Predictions of a model fitted to DFT (not calculations):

crystalline WAlN2 on amorphous HfO2 with 2 O/nm² between them; ML-r²SCAN (remark: a learned potential made the glass; this method failed a lab check); effective work function 4.2 eV
P2O5 (space group C2/c), (101) surface; ML-r²SCAN; ionization potential 8.9 eV
I4/mmm NbPd3(112) on P63/mmc SrIn2P2(10-10); ML-r2SCAN+rVV10 with HSE06 band edges (remark: this method failed a lab check); electron barrier 1.2 eV
FrLaYTlW₄O₁₆ (space group I4̄, no. 82); ML-r²SCAN; bulk modulus 57 GPa
Pmn21 Te2SO7(010) on R-3m Ba3As2O8(0001); ML-r2SCAN+rVV10 (remark: this method failed a lab check); work of separation 0.2 J/m²
mercury titanium oxide (Hg₂Ti₇O₁₆) (space group R3̄, no. 148); ML-r²SCAN; mean electron effective mass 2.4 electron masses
copper manganese sulfide (Cu₂MnS₃) (space group Cc, no. 9), (0 1 0) facet; ML-r²SCAN; surface energy 0.6 J/m²
Na2Tm2B2TeO10 (space group P21/c); ML-r²SCAN; static dielectric constant 9